These calculated values have been blurred a little, so none is exact

approximate r2SCAN predicts that the +3 state of In atom at an interstitial site in ZrSiO4 (zircon-type) has a long-range migration barrier (along [0 0 1]) of 0.08 eV. approximate HSE06 predicts that Ru atom at an interstitial site in the +4 charge state in bixbyite In2O3 (unpaired electrons: 2) (remark: The lowest form's or the saddle's largest moves, in the smaller cell and then in HSE06, add up to over 0.8 Å, so HSE06's value is less sure) has a long-range migration barrier (in all three dimensions) of 1.92 eV. approximate r2SCAN gives the In interstitial in charge state +3 in AlN (space group P63mc) (wurtzite) (remark: r2SCAN's barrier changed by +0.38 eV from the smaller supercell to the larger, so it may not be converged in the cell's size; In r2SCAN a form with the displaced host atom further from the guest, or the host further rearranged, lies up to 0.3 eV below the lowest compact form) a diffusion barrier (within the (0 0 1) plane) of 1.37 eV. approximate r2SCAN predicts that He interstitial in Al (space group Fm-3m) (fcc) has a rate-limiting migration barrier (in all three dimensions) of 0.15 eV. approximate r2SCAN predicts that Mo migration by the interstitial mechanism in HfO2 (space group P21/c) (monoclinic, charge +2, unpaired electrons: 2) has a kinetic barrier to long-range diffusion (along [1 0 1]) of 2.97 eV. approximate HSE06 gives migration of interstitial calcium in ZnSe (space group F-43m) (zinc-blende, charge +2) a migration barrier (in all three dimensions) of 1.38 eV. approximate r2SCAN predicts that Al migration by the interstitial mechanism in SnO2 (space group P42/mnm) (rutile, charge +3) has a long-range migration barrier (along [0 0 1]) of 0.47 eV. approximate r2SCAN predicts that the Re_Cu–V_Cu complex in Cu (space group Fm-3m) (fcc) (remark: The lowest form has the vacancy as far from the guest as the definition allows, so they may repel, and be kept together only by the definition) has a long-range migration barrier (in all three dimensions) of 1 eV. approximate HSE06 predicts that S in interstitial configuration [0] in BN (zinc-blende) has a kinetic barrier to long-range diffusion (in all three dimensions) of 4.83 eV. approximate HSE06 predicts that diffusing B interstitials with charge +1 in Si3N4 (β-phase) has an energy barrier for diffusion (excluding formation) (along [0 0 1]) of 0.85 eV. approximate r2SCAN gives O on interstitial sites with charge 0 in zinc-blende CdTe a migration energy (in all three dimensions) of 1.22 eV. approximate HSE06 gives Ca_i, q = +2 in ZnS (space group F-43m) (zinc-blende) a diffusion barrier (in all three dimensions) of 0.64 eV. approximate r2SCAN predicts that interstitial Ar in the 0 charge state in Ge (diamond-cubic) has a diffusion barrier (in all three dimensions) of 0.81 eV. approximate r2SCAN gives interstitial Hf [+4] in GaN (wurtzite) (remark: In r2SCAN a form with the displaced host atom further from the guest, or the host further rearranged, lies up to 0.2 eV below the lowest compact form) a rate-limiting migration barrier (within the (0 0 1) plane) of 2.11 eV. approximate r2SCAN gives Co atom at an interstitial site in charge state 0 in bulk 2H-WSe2 (unpaired electrons: 1) (remark: At the lowest form or the saddle a carrier is only weakly bound, and spreads over much of the supercell) an energy barrier for diffusion (excluding formation) (within the (0 0 1) plane) of 0.99 eV. approximate r2SCAN predicts that the Ge_Al–V_Al complex [-2] in θ-Al2O3 has a migration barrier (along [0 1 0]) of 3.08 eV. approximate r2SCAN predicts that Sn atom at an interstitial site [+2] in silicon has a diffusion barrier (in all three dimensions) of 0.78 eV. approximate HSE06 gives the interstitial Sn atom, q = 0 in HfSiO4 (space group I41/amd) (zircon-type) (remark: The lowest form's or the saddle's largest moves, in the smaller cell and then in HSE06, add up to over 0.8 Å, so HSE06's value is less sure) an activation energy for migration (along [0 0 1]) of 0.4 eV. approximate r2SCAN predicts that migration of interstitial F in Ga2O3 (space group C2/m) (β-phase, charge -1) has a rate-limiting migration barrier (along [0 1 0]) of 0.67 eV. approximate r2SCAN gives vacancy-mediated Sc diffusion in BeO (space group P63mc) (wurtzite, on Be's site, paired with a vacancy of Be, charge -1) a rate-limiting migration barrier (within the (0 0 1) plane) of 1.59 eV. approximate r2SCAN gives W atom at an interstitial site [+3] in rutile GeO2 (unpaired electrons: 1) a rate-limiting migration barrier (along [0 0 1]) of 2.71 eV. approximate r2SCAN predicts that the -1 state of Br on interstitial sites in C (space group Fd-3m) (diamond-cubic) (remark: r2SCAN's barrier changed by +0.36 eV from the smaller supercell to the larger, so it may not be converged in the cell's size) has a long-range migration barrier (in all three dimensions) of 5.67 eV. approximate HSE06 predicts that Si_int in the 0 charge state in bulk 2H-MoS2 has a rate-limiting migration barrier (within the (0 0 1) plane) of 0.59 eV. approximate HSE06 gives the interstitial N atom, q = -1 in zinc-blende GaP a hopping barrier for long-range diffusion (in all three dimensions) of 1.91 eV.